Machine-learning estimates, not calculations

- 4H-SiC, complex of Ni at a Si site and a Cr_i interstitial: ML-estimated HSE06 binding energy (positive if they attract) (Ni_Si(-1) + Cr_i(+1) → Ni_Si–Cr_i(0)) 2.05 eV
- polar orthorhombic HfO2, first-neighbour pair formed by substitutional Sr on the Hf site and Lu occupying one Hf site: surrogate HSE06 binding energy (attraction positive) for Lu_Hf(0) + Sr_Hf(+1) → Lu_Hf–Sr_Hf(+1) 0.41 eV
- wurtzite GaN, P_N-O_i pair: ML-estimated HSE06 (remark: shallow levels aren't counted) ε(+2/0) referenced to the valence band edge 0.98 eV